Machine-learning estimates, not calculations

Within ML-estimated r2SCAN+rVV10, a Cmcm YGe3(010)/Pm-3m YPd3(100) junction is found to have an ideal work of separation of 3.45 J/m^2.
Within ML-estimated r2SCAN+rVV10, a Pm-3m K3OI(100)/Fm-3m sodium fluoride (100) junction is found to have an ideal work of separation of 0.43 J/m^2.